Estimates, from a fitted model

# ML-estimated bandgap [electron volts]; ML-estimated melting point [K]; ML-estimated volume per atom [Å³/atom]
Ag0.65La0.2025Bi0.2475I2: 2.0 740 38.1
Hg0.89Cd0.11S: 1.3 1002 24.7
Tl0.12Na3.88PbO4: 2.3 1082 15.39
LiLa(S2O5)2: 5.0 738 14.61
In0.3Al0.7As0.38P0.62: 2.2 1614 22.6
ZrO1.75Se0.25: 3.7 2365 12.73
AgBa0.5Mg0.5AsS3: 2.2 996 22.9
Nd2LaNbO7: 3.8 2250 14.41